Values estimated by a neural network for real and hypothetical materials (not first-principles results).

Calculations on amorphous Ge41Ga9S50 with ML-r2SCAN+D3 (remark: a learned potential made the glass) yield an estimated band gap E_g excluding band-tail states of 1.68 eV.
Calculations on amorphous Mg39Al31Si30 oxide with ML-r2SCAN (remark: a learned potential made the glass) yield an estimated bandgap energy with band tails included of 4.12 eV.
Calculations on amorphous gallium lanthanum aluminum oxynitride (La/(Ga+La+Al) = 0.11, Al/(Ga+La+Al) = 0.09, N/(N+O) = 0.21) with ML-r2SCAN (remark: a learned potential made the glass) yield an estimated bandgap energy with band tails included of 2.69 eV.
Calculations on amorphous silicon aluminum oxynitride (Al/(Si+Al) = 0.07, N/(N+O) = 0.39) with ML-r2SCAN (remark: a learned potential made the glass) yield an estimated bandgap energy with band tails included of 3.72 eV.
With ML-r2SCAN+D3, we obtain for amorphous Ge12Se88 (remark: a learned potential made the glass) an estimated band gap E_g excluding band-tail states of 1.71 eV.
Calculations on amorphous Sb oxynitride with 32% N with ML-HSE06 (remark: a learned potential made the glass) yield an estimated bandgap energy with band tails included of 2.53 eV.
Calculations on a-Ga0.06Ge0.35Sb0.1Te0.24Se0.25 with ML-r2SCAN+D3 (remark: a learned potential made the glass) yield an estimated band gap E_g excluding band-tail states of 1.17 eV.
Calculations on a-Si0.31As0.15S0.54 with ML-HSE06 (remark: a learned potential made the glass) yield an estimated band gap E_g excluding band-tail states of 3.13 eV.
With ML-r2SCAN, we obtain for a-Y0.84Si0.11Ti0.05O1.58 (remark: a learned potential made the glass) an estimated bandgap energy with band tails included of 3.77 eV.
With ML-r2SCAN, we obtain for amorphous Ti47Si44Mg9 oxide (remark: a learned potential made the glass) an estimated bandgap energy with band tails included of 3.02 eV.
Calculations on amorphous As34Ge31Se28Te7 with ML-r2SCAN+D3 (remark: a learned potential made the glass) yield an estimated band gap E_g excluding band-tail states of 1.28 eV.
With ML-HSE06, we obtain for amorphous Al67La33 oxynitride with 23% N (remark: a learned potential made the glass) an estimated bandgap energy with band tails included of 3.94 eV.
Calculations on a-Sc0.75Ge0.25O1.63 with ML-r2SCAN (remark: a learned potential made the glass) yield an estimated bandgap energy with band tails included of 3.96 eV.
With ML-HSE06, we obtain for amorphous silicon aluminum yttrium oxynitride (Al/(Si+Al+Y) = 0.07, Y/(Si+Al+Y) = 0.06, N/(N+O) = 0.14) (remark: a learned potential made the glass) an estimated bandgap energy with band tails included of 5.01 eV.
With ML-HSE06, we obtain for amorphous silicon tantalum oxynitride (Ta/(Si+Ta) = 0.22, N/(N+O) = 0.17) (remark: a learned potential made the glass) an estimated bandgap energy with band tails included of 3.67 eV.
With ML-r2SCAN+D3, we obtain for amorphous As31Si28Sb5Te19S17 (remark: a learned potential made the glass) an estimated band gap E_g excluding band-tail states of 1.45 eV.